Estimated by a model fitted to DFT

Q: What does ML-estimated DFT-HSE06 give for a Be–Ti defect pair (Be_{i}–Ti_{Al}) in sapphire (Al2O3) (remark: shallow levels aren't counted)?
A: The transition level above valence band (+3/+2) is 3.1 eV.